Predictions of a model fitted to DFT for real and hypothetical materials (not calculations):

We ran ML-DFT-r2SCAN on the AlGaN2 (0001)–YGa6 interface and found that its interfacial energy σ is 1.01 J/m².

We ran ML-DFT-r2SCAN on Hf2Si on GaP(110) and found that its interfacial energy σ is 0.61 J/m².

We ran ML-DFT-r2SCAN on the GaSb (001)–YGa2 interface and found that its interfacial energy σ is 0.41 J/m².

We ran ML-DFT-r2SCAN on the diamond (110)–ScCu interface and found that its interfacial energy σ is 2.66 J/m².

We ran ML-DFT-r2SCAN on Re2P on BP(110) and found that its interfacial energy σ is 1.94 J/m².

When the ZnO (10-10)–NbSi2 interface is calculated with ML-DFT-r2SCAN, the interfacial energy σ is 1.26 J/m².

When the Si (110)–Nb3Ga2 interface is calculated with ML-DFT-r2SCAN, the interfacial energy σ is 0.73 J/m².

When TiGa3 on 6H-SiC(000-1) is calculated with ML-DFT-r2SCAN, the interfacial energy σ is 1.51 J/m².

When the InGaP2 (110)–Ru2B3 interface is calculated with ML-DFT-r2SCAN, the interfacial energy σ is 1.11 J/m².

When the CdSe (0001)–Ni2In3 interface is calculated with ML-DFT-r2SCAN, the interfacial energy σ is 0.52 J/m².

When the InGaAs2 (001)–ScAl3 interface is calculated with ML-DFT-r2SCAN, the interfacial energy σ is 0.33 J/m².

When YSe on F-terminated diamond(001) is calculated with ML-DFT-r2SCAN, the interfacial energy σ is -3.49 J/m².